# Values estimated by a neural network for materials that may not exist (not simulated directly)

compound & space group & system & method & surface energy σ [J/m²] \\
\hline
Al2Co3Nb & #123 & (001) face & ML-r2SCAN & 2.76 \\